Estimates, from a fitted model

Columns: ML-estimated transverse sound velocity [mm/μs]; ML-estimated Hill shear modulus [GPa]; ML-estimated average atomic volume [Å³]; ML-estimated thermal conductivity λ [W/(m K)]
LuNi$_{0.9}$Co$_{0.1}$Sb = 2.6, 62, 20.0, 2.99
YHO2 = 3.4, 50, 11.12, 4.89
GeBi2O4 (space group Pnma) = 2.1, 34.3, 15.71, 1.50
SrAgGe0.04Sb0.96 = 2.2, 29.4, 27.9, 1.75